Estimated by a model fitted to DFT

compound  symmetry  case  theory  migration barrier [eV]
ordered zinc-blende SiGe  F-43m  B_i migration, q = 0  ML-predicted r2SCAN  0.77
wurtzite GaN  P63mc  Zr_i migration, q = +2  ML-r2SCAN  1.75
zinc-blende GaP  F-43m  Na_i migration, q = +1  estimated HSE06  1.04
TiC  Fm-3m  Ag migration by the vacancy mechanism, rock-salt, on Ti's site, paired with a vacancy of Ti  surrogate r2SCAN  5.07
GaSb  F-43m  Ge migration by the interstitial mechanism, zinc-blende, charge 0  ML-estimated r2SCAN  0.63
monoclinic ZrO2  P21/c  interstitial vanadium diffusion, q = +4  estimated r2SCAN  2.21
In2O3  Ia-3  Ge migration by the interstitial mechanism, bixbyite, charge +4  ML-HSE06  1.55
zinc-blende ZnSe  F-43m  V_Zn-mediated Be_Zn diffusion, q = -2  ML-estimated r2SCAN  1.5